Ca3Cu2Zn4 [P-62m] by ML-DFT (r2SCAN) → elastic constant (C11) 74 GPa
KNaHgGe4O10 [P-1] by ML-r2SCAN+U → elastic constant (C11) 89 GPa
Cd4Se3Te [Pmn21] by ML-r2SCAN+rVV10 → elastic constant (C11) 71 GPa
Au2Si3Bi [P42/mnm] by ML-DFT (r2SCAN) → elastic constant (C11) 126 GPa
Hf3NbC4 [Cmmm] by ML-DFT (r2SCAN) → elastic constant (C11) 546 GPa
TiNbNi2 [P4/mmm] by ML-DFT (r2SCAN) → elastic constant (C11) 233 GPa
ThP2 [P6222] by ML-DFT (r2SCAN) → elastic constant (C11) 178 GPa
Lu2NiSb2MoPt2O13 [I-4] by ML-r2SCAN+U → elastic constant (C11) 273 GPa